Rough figures, taken from calculations and perturbed at random

| compound | symmetry | case | method | remark | result |
|---|---|---|---|---|---|
| monoclinic HfO2 | - | V_Hf vacancy beside tungsten on the hafnium site | approximate HSE06 | the host may rearrange around W_Hf–v_Hf(+1); W_Hf–v_Hf can rearrange into a lower defect; the host may rearrange around v_Hf(-1) | energy gain upon W_Hf(+2) + v_Hf(-1) → W_Hf–v_Hf(+1) 1.19 eV |
| monoclinic ZrO2 | - | nearest-neighbor pair of N at an O site and substitutional Mg on the Zr sublattice | approximate HSE06 | - | binding energy evaluated at the conduction band's bottom -0.76 eV |
| wurtzite GaN | - | Cd at a Ga site paired with In in place of one Ga atom | approximate HSE06 | - | energy released by the reaction Cd_Ga(0) + In_Ga(0) → Cd_Ga–In_Ga(0) -0.18 eV |
| silicon | - | interstitial Li with Ge substituting for Si as its nearest neighbour | approximate HSE06 | - | pair binding energy for a Fermi level at the conduction band's bottom -0.18 eV |
| Hf0.5Zr0.5O2 in hafnia's polar orthorhombic form, with Hf and Zr in alternate (001) planes | - | complex of a N_O substitution and substitutional N on the O sublattice | approximate HSE06 | - | complex binding energy, N_O(+1) + N_O(+2) → N_O–N_O(+3) 3.36 eV |
| β-Si3N4 | P63/m | Mg on Si's site next to Ti on Si's site | approximate HSE06 | - | Fermi-level-dependent binding energy at mid-gap 0.19 eV |
| hexagonal La2O3 | - | one Hf atom in place of a host La atom immediately neighbouring substitutional Y on the La site | approximate HSE06 | - | charge-conserving binding energy for Hf_La(-1) + Y_La(0) → Hf_La–Y_La(-1) 0.29 eV |
| α-Al2O3 | - | H_i interstitial beside Ti in place of one Al atom | approximate HSE06 | - | fixed-charge binding energy (q = -2) 0.64 eV |
| zinc-blende GaAs | - | first-neighbour pair formed by the N-on-As substitution and the Se_As substitutional defect | approximate HSE06 | - | energy released by the reaction N_As(0) + Se_As(+1) → N_As–Se_As(+1) -0.13 eV |
| 4H-SiC | P63mc | nearest-neighbor pair of a C_i interstitial and S replacing a C atom | approximate HSE06 | - | complex binding energy for total charge +1 0.91 eV |
| low quartz (SiO2) | - | Hf on the Si site next to a F atom at an interstitial site | approximate HSE06 | the host may rearrange around Hf_Si–F_i(0); Hf_Si–F_i can rearrange into a lower defect; F_i can rearrange into a lower defect | binding energy (positive if they attract) (between neutral defects) 0.12 eV |
| cubic Y2O3 | Ia-3 | Zr on Y's site next to Zr on Y's site | approximate HSE06 | - | energy released by the reaction Zr_Y(+1) + Zr_Y(+1) → Zr_Y–Zr_Y(+2) -0.15 eV |
| molybdenite (MoS2) | P63/mmc | C substituting for S and one O atom in place of a host S atom on neighbouring sites | approximate HSE06 | C_S–O_S(0) has its parts in two layers | reaction energy gain for C_S(0) + O_S(0) → C_S–O_S(0) -0.01 eV |
| quartz-type GeO2 | - | F on O's site next to Hf on Ge's site | approximate HSE06 | - | neutral-state association energy 0.74 eV |